Rough figures, taken from calculations and perturbed at random.

Going by approximate r2SCAN meta-GGA, the max. E$_{TS}$ over solute jumps for V$_{\mathrm{Ta}}$-mediated Pd$_{\mathrm{Ta}}$ diffusion in WC-type TaN (P$\bar{6}$m2, #187) should be 2.41 eV.
Our approximate r2SCAN meta-GGA estimate of the max. E$_{TS}$ over solute jumps for V$_{\mathrm{Ta}}$-mediated Al$_{\mathrm{Ta}}$ diffusion in WC-type TaN (P$\bar{6}$m2, #187) (remark: 2 of the search's elastic bands or relaxations gave no result, which could hide a lower path) is 1.3 eV.
The max. E$_{TS}$ over solute jumps for Mg migration by the vacancy mechanism in Nb (Im-3m, bcc, on Nb's site, paired with a vacancy of Nb), according to approximate r2SCAN meta-GGA, is 0.30 eV.
When V$_{\mathrm{Rh}}$-mediated Ta$_{\mathrm{Rh}}$ diffusion in Rh is treated with approximate r2SCAN meta-GGA, the max. E$_{TS}$ over solute jumps is about 1.37 eV.
The value we adopt for the approximate r2SCAN meta-GGA max. E$_{TS}$ over solute jumps of V$_{\mathrm{Si}}$-mediated Ga$_{\mathrm{Si}}$ diffusion in Si (q=0, unpaired electrons: 1) is 0.76 eV.
Based on approximate HSE06 hybrid DFT, the max. E$_{TS}$ over solute jumps for S migration by the vacancy mechanism in BeO (P63mc, wurtzite, on O's site, paired with a vacancy of O, charge 0) (remark: At the highest saddle the closed shell isn't the lowest electronic state) is estimated at about 5.01 eV.
Within the approximate r2SCAN meta-GGA approximation, the max. E$_{TS}$ over solute jumps for V$_{\mathrm{Cu}}$-mediated Mg$_{\mathrm{Cu}}$ diffusion in Cu takes the value about 0.5 eV.
The max. E$_{TS}$ over solute jumps obtained with approximate r2SCAN meta-GGA for V$_{\mathrm{Si}}$-mediated Sn$_{\mathrm{Si}}$ diffusion in 3C-SiC (F$\bar{4}$3m, #216, q=-1, unpaired electrons: 1) (remark: The final single points moved r2SCAN's barrier by -0.13 eV, so it depends on the k-points, or on which electronic state a run finds; At the lowest form or the saddle a carrier is only weakly bound, and spreads over much of the supercell) is about 3.04 eV.
In this work, the max. E$_{TS}$ over solute jumps for V$_{\mathrm{Hf}}$-mediated Sc$_{\mathrm{Hf}}$ diffusion in polar orthorhombic HfO$_2$ (Pca2$_1$, #29, q=-5) (remark: The guest and the vacancy have formal charges of one sign, so they may repel, and be kept together only by the definition; The r2SCAN search in 96 sites also met a path whose top is at only about 2.2 eV) at the approximate r2SCAN meta-GGA level is about 1.6 eV.
Entry for V$_{\mathrm{Ta}}$-mediated In$_{\mathrm{Ta}}$ diffusion in WC-type TaN (P$\bar{6}$m2, #187): approximate r2SCAN meta-GGA max. E$_{TS}$ over solute jumps = about 1.41 eV.
Approximate r2SCAN meta-GGA puts the max. E$_{TS}$ over solute jumps for V$_{\mathrm{Al}}$-mediated W$_{\mathrm{Al}}$ diffusion in Al at about 2.87 eV.
For V$_{\mathrm{Sc}}$-mediated In$_{\mathrm{Sc}}$ diffusion in bixbyite Sc$_2$O$_3$ (Ia$\bar{3}$, #206, q=-3), the approximate r2SCAN meta-GGA max. E$_{TS}$ over solute jumps is about 1.98 eV.
Here the max. E$_{TS}$ over solute jumps for V$_{\mathrm{O}}$-mediated N$_{\mathrm{O}}$ diffusion in hexagonal La$_2$O$_3$ (P$\bar{3}$m1, #164, q=+1) is given by approximate HSE06 hybrid DFT as 0.04 eV.
The max. E$_{TS}$ over solute jumps for V$_{\mathrm{N}}$-mediated P$_{\mathrm{N}}$ diffusion in zinc-blende BN (F$\bar{4}$3m, #216, q=+1), according to approximate r2SCAN meta-GGA, is 5.2 eV.
